Estimated by a model fitted to DFT

According to estimated HSE06, Mg migration by the interstitial mechanism in SiC (space group P63mc) (4H, charge +2) has an activation energy for migration of 2.41 eV.